# Learned estimates of DFT results for possibly hypothetical materials (not simulated directly)

ML-HSE06 predicts that a (0 0 1) slab of Mg2CdZnS4 (#121) (from the bulk band edges) has an electron affinity of 3.5 eV.